Machine-learning estimates

Task: estimate the ML-HSE06+D3 result for MoP₈WS₁₃ in No. 1.
Answer: predicted band gap 1.71 eV

Q: What does ML-DFT-r2SCAN give for a dilute solid solution of ruthenium in Pt?
A: The heat of solution from its element is -0.08 eV.

Task: estimate the ML-r²SCAN+rVV10 with HSE06 band edges result for ML phosphorene contacted by CuZn(110) (remark: this method failed a lab check).
Answer: electron barrier 0.46 eV

Task: estimate the ML-r²SCAN+rVV10 result for ML PtTe₂ contacted by NiTe₂.
Answer: unrelaxed work of separation 0.40 J/m²

Q: What does ML-DFT-r2SCAN give for SrLu4Zn4Se11 in P21 (temperature: 300)?
A: The mean lattice thermal conductivity with one isotope of each element at 300 K by the Boltzmann equation in r2SCAN is 1.16 W/(m K).

Task: estimate the ML-DFT-r2SCAN result for YAu₃ in No. 63.
Answer: predicted band gap 0.00 eV

Q: What does ML-DFT-r2SCAN give for Ca₈Ag₂Ga in No. 8?
A: The plasma frequency is 2.11 eV.

Q: What does an ML model of a dielectric-dependent hybrid + SOC give for the β-(InₓGa₁₋ₓ)₂O₃ (x = 0.125)/β-Al₁.₂₅In₀.₅Ga₀.₂₅O₃ heterojunction (substrate: β-Al₀.₅In₀.₅GaO₃(010)) (remark: this method failed a lab check)?
A: The electron barrier from the first layer into the second is 0.64 eV.

Task: estimate the ML-DFT-r2SCAN result for melt-quenched amorphous silicon aluminum titanium oxynitride (Al/(Si+Al+Ti) = 0.35, Ti/(Si+Al+Ti) = 0.1, N/(N+O) = 0.38) (remark: a learned potential made the glass).
Answer: formation energy -2.22 eV/atom

Task: estimate the ML-r²SCAN with hybrid band edges result for the La₀.₈Si₀.₂O₁.₆/4H-SiC heterojunction (remark: a learned potential made the glass; this method failed a lab check).
Answer: electron barrier 0.94 eV

Q: What does ML-HSE06 + SOC give for the InₓAl₁₋ₓP (x = 0.625)/Al₀.₂₅Ga₀.₇₅As₀.₉₃₇₅P₀.₀₆₂₅ heterojunction (substrate: GaAs(001)) (remark: this method failed a lab check)?
A: The hole barrier from the first layer into the second is -0.45 eV.

Task: estimate the ML-DFT-HSE06 result for the C(O) defect in NiO₂ in No. 164 (remark: further charges may be stable).
Answer: transition level above valence band (0/-1) 1.74 eV